trirutile LiNiFeF6 in P4_2nm by ML-r2SCAN+U shifted to the HSE06 gap -> efficiency of an ideal solar cell 0.5 μm thick by direct absorption 0 %
BaCuMgF7 in P21/c by ML-r2SCAN shifted to the HSE06 gap -> predicted onset above band gap 0.03 eV